Surrogate-model predictions

## monoclinic HfO2 (space group P21/c), indium on the hafnium site next to lanthanum on the hafnium site
estimated HSE06 results
remark: shallow levels aren't counted
ε(+1/0) measured down from the conduction band edge: 5.34 eV